Machine-learning estimates, not calculations

Task: estimate the surrogate hybrid DFT (HSE06) result for the Zr–Fe complex (Zr(Hf)–Fe(Hf)) in ferroelectric orthorhombic HfO2 (remark: shallow levels aren't counted).
Answer: transition level above valence band (-1/-2) 3.38 eV